Compound, Space group, Method, r²SCAN bandgap including SOC [eV]
C11H16FNO3, P-1, ML-r²SCAN with spin–orbit coupling, 3.89
Ag2ZnSiS4, P1, ML-r²SCAN with spin–orbit coupling, 2.20
ordered BaSe0.25S0.75, Pmn21, ML-r²SCAN with spin–orbit coupling, 2.54
FrRbPb2F6, Amm2, ML-r²SCAN with spin–orbit coupling, 3.18
Na3Ca2PaS6, C2/m, ML-r²SCAN with spin–orbit coupling, 2.21
GeNb(PO4)3, R3c, ML-r²SCAN with spin–orbit coupling, 3.60
NaReSiO6, C2/c, ML-r²SCAN with spin–orbit coupling, 2.59
MgCuGa2O2Se2, C2, ML-r²SCAN with spin–orbit coupling, 0.87
K3PbMg2F9, P-3m1, ML-r²SCAN with spin–orbit coupling, 5.03
MgGd2O4, Cm, ML-r²SCAN with spin–orbit coupling, 3.75
CsNaLiSbCl6, P1, ML-r²SCAN with spin–orbit coupling, 3.51
Ca10H10Cl2CdN2S2, Fdd2, ML-r²SCAN with spin–orbit coupling, 2.97
C13H28N2O13, P1, ML-r²SCAN with spin–orbit coupling, 5.37
Ge25H20I4O8S4Si, I-4, ML-r²SCAN with spin–orbit coupling, 2.15
ZrSe2O6, Pbca, ML-r²SCAN with spin–orbit coupling, 4.27
Cs2AuSbS4, Pbcm, ML-r²SCAN with spin–orbit coupling, 1.92